# Neural-network predictions (not first-principles results)

## NH<sub>4</sub>Al<sub>4</sub>FBr<sub>4</sub> (P-4)
ML-r2SCAN results
clamped-ion permittivity ε<sub>∞</sub> computed with the r2SCAN functional: 3.18